Estimated by a model fitted to DFT

Compound & Symmetry & Case & Functional & Remark & Result \\
\hline
alpha-quartz SiO2 & P3221 & magnesium at a silicon site next to an iron atom at an interstitial site & ML-predicted HSE06 & - & reaction energy gain for Mg_Si(-1) + Fe_i(+1) → Mg_Si–Fe_i(0) 3.16 eV \\
2H-WS2 & P63/mmc & nearest-neighbor pair of a Mg_W substitution and In substituting for W & ML-estimated HSE06 & - & energy lowering upon pairing, In_W(-2) + Mg_W(-1) → In_W–Mg_W(-3) -0.39 eV \\
ZrO2 & P42/nmc & As migration by the interstitial mechanism, tetragonal, charge +3 & estimated r2SCAN & - & long-range migration barrier 1.89 eV \\
diamond (C) & - & Mg atom occupying a C site paired with a Cu atom at an interstitial site & surrogate HSE06 & - & neutral-state association energy 4.75 eV \\
monoclinic gallium sesquioxide & - & vanadium interstitial adjacent to a vanadium interstitial & surrogate HSE06 & shallow levels aren't counted & transition level below conduction band (+1/0) 0.33 eV \\
α-GaN & - & vacancy on the Ga sublattice in the first coordination shell of an extra Cr atom between lattice sites & ML-estimated HSE06 & shallow levels aren't counted & -1/-2 ionization level above the VBM 3.12 eV \\
silicon & - & K_Si-Ru_Si complex & ML-estimated HSE06 & shallow levels aren't counted & transition level above valence band (0/-1) 0.97 eV \\
w-AlN & - & Sn on Al's site next to Zn on Al's site & ML-HSE06 & shallow levels aren't counted & thermodynamic +1/0 level above the valence band 0.41 eV \\
monoclinic HfO2 & - & sulfur at an oxygen site paired with an extra, interstitial beryllium atom & surrogate HSE06 & shallow levels aren't counted & +8/+6 level, VBM-referenced 0.66 eV \\
tetragonal SrTiO3 & - & In on Sr's site next to Li on Ti's site & ML-HSE06 & shallow levels aren't counted & location of ε(0/-2) above the valence band edge 1.07 eV \\
4H-SiC & - & P replacing a C atom paired with Ru in place of one C atom & ML-HSE06 & shallow levels aren't counted & 0/-1 thermodynamic level below the CBM 0.05 eV \\
α-quartz GeO2 & - & S occupying one O site directly beside O at an interstitial site & surrogate HSE06 & - & reaction energy gain for S_O(+1) + O_i(+1) → S_O–O_i(+2) 2.73 eV \\